Rough figures, taken from calculations and perturbed at random.

Note on InSe on MoO3 (remark: unreliable, as it has next to no gap): conduction-band edge of InSe above that of MoO3 with approximate r²SCAN+rVV10 with HSE06 band edges is 1.80 eV.
Property: segregation energy per point defect; system: a Σ17(410) grain boundary in Cu with C in hole 2 and C for its roomy atom; approximate LDA (VASP, on a learned potential's structure, mesh ang: 32) value: about -0.56 eV.
Within the approximate HSE06 approximation, the (0/2-) transition level below the conduction band for a scandium-for-hafnium substitution neighboring a scandium-for-hafnium substitution in o-hafnium dioxide (Pca21, No. 29) takes the value 4.41 eV.
Entry for Br migration by the interstitial mechanism in GaN (P63mc, wurtzite, charge -1): approximate r2SCAN 3D migration energy barrier Em = 1.33 eV.
The segregation energy relative to the bulk for B for Si in the film (site 11, with 7 Ti and 2 Si as neighbours) at a contact of amorphous Ti0.50Si0.50 on Si, sample 8, according to approximate r²SCAN (VASP, relaxed), is -0.77 eV.
For a system consisting of Cu on Zn's site next to N on O's site in wurtzite ZnO (P63mc), the approximate HSE06 metastable (2+/1+) double donor level above the valence band is about 0.9 eV.
Entry for Sn3Ni on a-HfO2 (remark: a learned potential made the glass): approximate r2SCAN work per unit area to separate the interface without relaxation = about 0.09 J/m².
Note that the approximate r²SCAN+rVV10 energy per unit area to separate the interface into unrelaxed slabs for Ti(0001)/monolayer BiOCl (remark: the sheet didn't stay whole) is 5.65 J/m².
With approximate r²SCAN with HSE06 band edges, the barrier height ΦBp for W on AlN(0001) (remark: this method failed its lab check) is 2.72 eV.
For the interface of β-Al1.5Ga0.5O3 with β-Al0.5In0.25Ga1.25O3 (substrate: β-Al0.5Ga1.5O3(010)), the approximate dielectric-dependent hybrid + spin-orbit coupling conduction-band edge of β-Al0.5In0.25Ga1.25O3 above that of β-Al1.5Ga0.5O3 is about -1.36 eV.
The predicted (0/1-) acceptor level above the valence band for a strontium-for-zirconium substitution neighboring a nitrogen-for-oxygen substitution in monoclinic zirconium oxide (remark: N_O–Sr_Zr(0) has rearranged away from the named sites; the host may rearrange around N_O–Sr_Zr(0)), using approximate HSE06, is about 2.12 eV.
Method: approximate r2SCAN; property: segregation energy E_seg from the In0.5Al0.5P interior; structure: Mn replacing Al, Ga or In at the interface of In0.5Al0.5P grown on (001) In0.5Ga0.5P (sheet concentration of 1.55×10¹⁴ atoms/cm²); value: -0.1 eV.
Method: approximate r²SCAN+rVV10 with HSE06 band edges; property: conduction-band edge of Te3SeO8 above that of CaMg2Sb2; structure: triclinic Te3SeO8(001) on top of trigonal CaMg2Sb2(0001); value: about -0.37 eV.
The value we adopt for the approximate r2SCAN segregation energy E_seg from the Si0.75Ge0.25 interior of an interstitial oxygen impurity at the film-substrate interface of Si0.75Ge0.25 on Si(110) (sheet concentration of 1.19×10¹⁴ atoms/cm²) (remark: the alloy is an ordered stand-in) is about 0.02 eV.
If approximate r2SCAN is used for a substitutional Bi impurity (As or P site) at the In0.5Ga0.5As/InP(001) interface (sheet concentration of 0.72×10¹⁴ atoms/cm²), the resulting shift in band alignment of In0.5Ga0.5As with respect to InP is 0.0 eV.
At the approximate r2SCAN level, the 3D migration energy barrier Em for antimony interstitial migration in GaP (gallium monophosphide) (F-43m, No. 216, zinc-blende, 1- charge state) is 2.2 eV.
In this work, the pair binding energy for neutral pair from neutral constituents (positive = bound) for a vacancy of Ti next to interstitial H in anatase TiO2 (I41/amd) (remark: the host may rearrange around v_Ti–H_i(0); the host may rearrange around v_Ti(0)) at the approximate HSE06 level is 2.0 eV.
